Estimated by a model fitted to DFT

## monoclinic HfO2, nearest-neighbor pair of an extra, interstitial O atom and Li replacing a Hf atom
ML-estimated HSE06 results
pair binding energy at total charge -1: 1.55 eV

## Si [Fd-3m], cobalt migration by the interstitial mechanism, diamond-cubic, charge +2
estimated HSE06 results
long-range migration barrier: 0.65 eV

## SiC, vacancy-mediated As_C (V_C partner) in the +1 charge state, 3C
ML-predicted HSE06 results
migration barrier: 5.99 eV

## alpha-Al2O3, Zr on Al's site next to interstitial Cu
ML-predicted HSE06 results
remark: shallow levels aren't counted
-1/-2 level, VBM-referenced: 7.75 eV

## α-GaN, substitutional hafnium on the gallium sublattice next to hafnium in place of one gallium atom
estimated HSE06 results
remark: shallow levels aren't counted
thermodynamic +2/+1 level above the valence band: 2.99 eV

## m-ZrO2, substitutional Ca on the Zr sublattice paired with a Cl interstitial
ML-estimated HSE06 results
binding energy of the pair in charge state -1: 1.06 eV

## Hf0.5Zr0.5O2 in hafnia's polar orthorhombic form, with Hf and Zr in alternate (001) planes, Y replacing a Hf atom beside substitutional Sc on the Hf sublattice
surrogate HSE06 results
remark: shallow levels aren't counted
transition level below conduction band (+1/0): 5.02 eV